crystal	theory	estimated second layer's gap [eV]
Si0.53125Ge0.46875/Ge0.9375Sn0.0625 on Si(001)	ML-HSE06 + SOC	0.308